Estimates from a network trained on simulations for real and hypothetical materials (not calculations):

ML-r²SCAN+rVV10 run on K3BAs2 [P42/mnm], K and B on each other's sites, charge: 0 finished: close anti-site pair energy = 3.0 eV
an ML model of a dielectric-dependent hybrid with spin–orbit coupling run on β-Al1.25In0.5Ga0.25O3/β-Ga2O3 interface, strained to β-Al0.25Ga1.75O3 (−201) (remark: this method failed a lab check) finished: band offset CBM(β-Ga2O3) − CBM(β-Al1.25In0.5Ga0.25O3) = -0.6 eV
ML-r²SCAN run on HfTeO5 [No. 2], (001) face finished: surface energy per unit area = 1.2 J/m^2
ML-r²SCAN run on Sb dissolved in Co at 800 K finished: free energy of grain boundary segregation = -0.7 eV